Surrogate-model predictions

At the ML-estimated HSE06 level, Sr in place of one In atom next to a Zn_In substitution in zinc-blende InP shows a pair binding energy (Sr_In(-1) + Zn_In(-1) → Sr_In–Zn_In(-2)) of -0.19 eV.

According to ML-HSE06, Ba on In's site next to a vacancy of In in bixbyite In2O3 [Ia-3] has a fixed-charge binding energy (q = +1) of 2.33 eV.

According to ML-predicted HSE06, the nearest-neighbour configuration of Na on the Zn sublattice and Li at a site normally held by In in InGaZnO4 [P2/m] (an ordered alloy) has a binding energy of the pair in charge state 0 of 1.06 eV.

According to ML-estimated HSE06, Ga on Si's site next to interstitial O in 3C-SiC has a neutral complex dissociation energy of 0.78 eV.

At the ML-predicted HSE06 level, a complex of a single Lu atom replacing Al and interstitial Fe at nearest-neighbour separation in corundum (Al2O3) shows a fixed-charge binding energy for Lu_Al(0) + Fe_i(+1) → Lu_Al–Fe_i(+1) of 0.24 eV.

At the ML-HSE06 level, a complex of a single H interstitial and interstitial Mn at nearest-neighbour separation in silicon shows a binding energy (positive if they attract) (H_i(0) + Mn_i(+1) → H_i–Mn_i(+1)) of 1.93 eV.

At the estimated HSE06 level, P on Zr's site next to Ta on Hf's site in HfZrO4 [Pc] (an ordered alloy) shows a fixed-charge binding energy (q = 0) of 0.46 eV.

According to ML-HSE06, a nearest-neighbor pair of an extra, interstitial H atom and Ni replacing a Mo atom in 2H-MoS2 [P63/mmc] has a binding energy when E_F lies at the conduction band's bottom of 1.05 eV.